Estimates from a network trained on simulations

ML-r2SCAN with HSE06's shift run on glassy 24.6Sc2O3-23Nb2O5-36.1TiO2-16.4Ta2O5 (mol%) (remark: a learned potential made the glass; this method failed a lab check) finished: predicted Tauc optical gap = 4.30 eV